formula; symmetry; functional; predicted band gap [eV]
triclinic YbTlMo2F12; P1; ML-DFT-HSE06; 2.56